Neural-network predictions for materials that may not exist (not first-principles results).

Calculations on the interface between VB2 and Ge(100) with ML-r²SCAN with HSE06 band edges (remark: this method failed a lab check) yield an n-type SBH of 0.6 eV.

With ML-r²SCAN with HSE06 band edges, we obtain for the interface between TiNi2Ga and AlSb(110) (remark: this method failed a lab check) an n-type SBH of 0.8 eV.

Calculations on YS on Si(111), with segregated Y with ML-r²SCAN with HSE06 band edges (remark: this method failed a lab check) yield an n-type SBH of 0.5 eV.

Calculations on Zr2Ni on GaN(10-10) with ML-r²SCAN with HSE06 band edges (remark: this method failed a lab check) yield an n-type SBH of 0.7 eV.

Calculations on the interface between V3Si and Ga2AsSb(001) with ML-r²SCAN with HSE06 band edges (remark: this method failed a lab check) yield an n-type SBH of 0.2 eV.

With ML-r²SCAN with HSE06 band edges, we obtain for the interface between RhAs and AlGaN2(000-1) (remark: this method failed a lab check) an n-type SBH of 2.4 eV.

Calculations on Zr2Cu on AlN(000-1) with ML-r²SCAN with HSE06 band edges (remark: this method failed a lab check) yield an n-type SBH of 1.2 eV.

Calculations on the interface between TaIr and 4H-SiC(000-1) with ML-r²SCAN with HSE06 band edges (remark: this method failed a lab check) yield an n-type SBH of 1.0 eV.

With ML-r²SCAN with HSE06 band edges, we obtain for the interface between TiPdGe and GaAs(100) (remark: this method failed a lab check) an n-type SBH of 0.6 eV.

With ML-r²SCAN with HSE06 band edges, we obtain for the interface between ZrNi and Si(110) (remark: this method failed a lab check) an n-type SBH of 0.4 eV.

With ML-r²SCAN with HSE06 band edges, we obtain for the interface between Nb3Au2 and AlGaN2(0001) (remark: this method failed a lab check) an n-type SBH of 1.2 eV.

Calculations on VNi2Ga on ZnO(000-1) with ML-r²SCAN with HSE06 band edges (remark: this method failed a lab check) yield an n-type SBH of 0.0 eV.

With ML-r²SCAN with HSE06 band edges, we obtain for ErAs on ZnO(10-10) (remark: this method failed a lab check; 4f levels left out) an n-type SBH of -0.1 eV.

With ML-r²SCAN with HSE06 band edges, we obtain for the interface between Yb3Si5 and ZnO(0001) (remark: this method failed a lab check) an n-type SBH of -0.6 eV.

Calculations on the interface between RhGa and c-BN(110) with ML-r²SCAN with HSE06 band edges (remark: this method failed a lab check) yield an n-type SBH of 2.7 eV.

With ML-r²SCAN with HSE06 band edges, we obtain for PtGe on Ge(001) (remark: this method failed a lab check) an n-type SBH of 0.7 eV.

With ML-r²SCAN with HSE06 band edges, we obtain for the interface between ZrOs and InAlAs2(001) (remark: this method failed a lab check) an n-type SBH of 0.5 eV.

With ML-r²SCAN with HSE06 band edges, we obtain for the interface between CoIn3 and AlGaN2(10-10) (remark: this method failed a lab check) an n-type SBH of 1.9 eV.

With ML-r²SCAN with HSE06 band edges, we obtain for Er5Si3 on Si(001), with segregated Te (remark: this method failed a lab check; 4f levels left out) an n-type SBH of 0.2 eV.

Calculations on the interface between NiSi and H-terminated diamond(100) with ML-r²SCAN with HSE06 band edges (remark: this method failed a lab check) yield an n-type SBH of 4.9 eV.

With ML-r²SCAN with HSE06 band edges, we obtain for the interface between ErPt2 and GaAs(100) (remark: this method failed a lab check; 4f levels left out) an n-type SBH of 0.4 eV.

With ML-r²SCAN with HSE06 band edges, we obtain for the interface between RuB2 and ZnO(0001) (remark: this method failed a lab check) an n-type SBH of -0.7 eV.

Calculations on the interface between YPb2 and AlN(0001) with ML-r²SCAN with HSE06 band edges (remark: this method failed a lab check) yield an n-type SBH of 2.4 eV.

With ML-r²SCAN with HSE06 band edges, we obtain for the interface between CrSi and Si(110) (remark: this method failed a lab check) an n-type SBH of 0.5 eV.